We used a machine-learned model to estimate what the named method would give for every value below; these are not calculations or measurements. Some random noise has been added.

Density functional theory with ML-HSE06 puts the pair dissociation energy (energy needed to split the neutral pair into isolated neutral defects) for one Se atom in place of a host Ge atom with S at a site normally held by Si as its nearest neighbour in SiGe at 2.25 eV.
With the ML-HSE06 functional, the association energy (energy released on pairing, with all species neutral) for Cr occupying one Si site adjacent to one F atom in an interstitial position in Si2N2O works out to 2.19 eV.
The interfacial segregation energy (energy at the preferred interface site, taking the semiconductor interior as zero) for the Na_i defect placed at the ZrSi2 (C49)-on-Ge(110) interface (remark: an idealized interface), according to ML-r2SCAN, is -0.9 eV.
At the ML-HSE06 level, the pairwise binding energy for a complex of an extra Nb atom between lattice sites and H occupying one O site at nearest-neighbour separation in litharge-type SnO (remark: all defects neutral) is 0.43 eV.
Going by ML-HSE06, the capture energy (drop in energy on adding one neutral interstitial to the neutral cluster) for one Cr atom in an interstitial position added to the GaV complex in silicon should be 2.83 eV.
The entry for the interface between Co(0001) and PdCoO2(01-12) (delafossite structure) containing C impurities at 4.4e14 cm⁻² (remark: not checked against measurements) records the ML-r2SCAN relaxed separation energy per unit area as about 2.2 J/m2.
ML-r2SCAN | S substituting for Si where Pt meets Si(001) (remark: an idealized interface) | segregation energy (minimum dopant energy over interface sites minus its energy within the semiconductor) | about -1.9 eV
When the Pt_i defect adjacent to Zr occupying one Al site in wurtzite AlN (remark: all defects neutral) is treated with ML-HSE06, the pair binding energy is 0.81 eV.
Estimated relaxed separation energy per unit area for Au(001) on SnO2(100) (rutile structure) with 3.3 Cl atoms per square nanometre trapped beneath the film (remark: not checked against measurements) (ML-r2SCAN): 0.2 J/m2.
The segregation energy (final minus initial energy as the dopant leaves the semiconductor interior for the best interface site) obtained with ML-r2SCAN for the Cu interstitial at the junction of TaNi2 and SiGe(001) (remark: an idealized interface) is -1.4 eV.
For an extra W atom between lattice sites as a nearest neighbour of the Ge vacancy in SiGe, ordered as zinc blende (the real alloy is random), the ML-HSE06 neutral-state binding energy is about 2.7 eV.
Within the ML-r2SCAN approximation, the dopant segregation energy (best interface site relative to the semiconductor interior, negative if the interface is preferred) for interstitial N placed at the NbGe2-on-Ge(110) interface (remark: an idealized interface) takes the value about -1.8 eV.
